Surrogate-model predictions

* Ca4Al6O13 (100) covered by CuSe2 (101): ML-estimated r2SCAN+rVV10 (remark: this method failed a lab check: work of separation) work of separation 0.55 J/m²
* La (001)/C-terminated antiperovskite-type Ti3AlC (111) interface: ML-estimated r2SCAN+rVV10 (remark: this method has passed no lab check, and failed one on pairs that react) work of separation 3.04 J/m²
* TiRu (111) covered by Sn (101): ML-estimated r2SCAN+rVV10 work of separation 3.61 J/m²
* cubic CdSe (110) covered by RuSb2 (010): ML-estimated r2SCAN+rVV10 work of separation 0.93 J/m²
* P-62m TaN(11-20) on Cmcm DyCl3(001): ML-estimated r2SCAN+rVV10 (remark: this method failed a lab check: work of separation) work of separation 0.33 J/m²
* TiN (001)/B-terminated aluminium diboride-type AlB2 (0001) interface: ML-estimated r2SCAN+rVV10 (remark: this method has passed no lab check, and failed one on pairs that react) work of separation 2.28 J/m²
* FeRh (110) covered by Yb (110): ML-estimated r2SCAN+rVV10 work of separation 2.12 J/m²
* P4/mmm NbIr(101) on Pm-3m FeNi3(111): ML-estimated r2SCAN+rVV10 work of separation 4.61 J/m²